Output of a DFT surrogate for materials that may not exist.

When the junction between β-AlGaO3 and β-Ga1.75In0.25O3 grown on β-Al1.5Ga0.5O3(−201) is calculated with an ML model of a dielectric-dependent hybrid with spin–orbit coupling (remark: this method failed a lab check), the hole barrier from the first layer into the second is -0.40 eV.